{"formula": "titanium ruthenium oxide TiRuO4", "sg": "Cmmm, No. 65", "case": "(1 3 0) face", "xc": "ML-r²SCAN", "surface energy [J/m2]": 1.2}
{"formula": "indium antimonide InSb", "sg": "F-43m, No. 216", "case": "In(i) diffusion, ion charge: 3, path: the easiest", "xc": "ML-r2SCAN+rVV10 on a learned potential's paths", "activation energy for migration [eV]": 0.6}
{"formula": "In0.1875Al0.125Ga0.6875Sb/InAs0.25P0.5625Sb0.1875 heterojunction (substrate: InAs0.6875P0.3125(001))", "xc": "ML-HSE06 + spin-orbit coupling", "remark": "this method failed a lab check", "barrier height for holes going from In0.1875Al0.125Ga0.6875Sb to InAs0.25P0.5625Sb0.1875 [eV]": 0.7}
{"formula": "Fe-Au-Ni compound Fe3Au2Ni", "sg": "Cmmm, No. 65", "xc": "ML-r²SCAN", "Drude plasma frequency [eV]": 6.3}